Machine-learning estimates, not calculations

* P6_3/mmc osmium(0001)/Fm-3m strontium sulfide (100): surrogate r2SCAN+rVV10 (remark: this method failed a lab check: work of separation) work of separation 0.95 J/m²
* P4/nmm lanthanum oxybromide (001)/I-42d magnesium germanium arsenide (001): surrogate r2SCAN+rVV10 work of separation 0.38 J/m²
* I4/mmm indium(101)/P6_3/mmc zinc(0001): surrogate r2SCAN+rVV10 work of separation 0.99 J/m²
* P4/mmm TiAl(001) on Pbcn Mo2C(111): surrogate r2SCAN+rVV10 work of separation 4.83 J/m²
* Pm-3m TbHg(110)/P-6m2 tungsten carbide (10-11): surrogate r2SCAN+rVV10 work of separation 3.22 J/m²
* Pm-3n trimolybdenum silicide (100)/P4_2/mnm ruthenium dioxide (110): surrogate r2SCAN+rVV10 work of separation 3.69 J/m²
* F-43m ScPdSb(110) on P-43m Cu3VS4(110): surrogate r2SCAN+rVV10 work of separation 1.39 J/m²
* Pm-3m Cu3Au(100)/Pbcn divanadium carbide (110): surrogate r2SCAN+rVV10 work of separation 4.07 J/m²
* Fm-3m actinium(111)/Pnnm Zr2Se(100): surrogate r2SCAN+rVV10 work of separation 1.68 J/m²
* R-3m bismuth(01-15)/Fd-3m silicon(111): surrogate r2SCAN+rVV10 (remark: this method failed a lab check: work of separation) work of separation 1.58 J/m²
* Im-3m niobium(110)/I4_1/amd scandium phosphate (100): surrogate r2SCAN+rVV10 (remark: this method failed a lab check: work of separation) work of separation 1.32 J/m²
* Im-3m niobium(111)/Fd-3m carbon(100): surrogate r2SCAN+rVV10 (remark: this method failed a lab check: work of separation) work of separation 5.52 J/m²